Cu23ZnP7PoS32 [P1, #1] was studied in ML-r2SCANh, where its predicted band gap equals 1.6 eV.
La6Si2Te3Se [C2/m, #12] was studied in ML-r2SCAN+rVV10, where its predicted band gap equals 0.0 eV.
Within ML-r2SCAN meta-GGA, Ce(AsO4)Cl [C2/m] is found to have a predicted band gap of 1.3 eV.
Within ML-r2SCAN+rVV10, Sc3Te2S [Pc] is found to have a predicted band gap of 0.0 eV.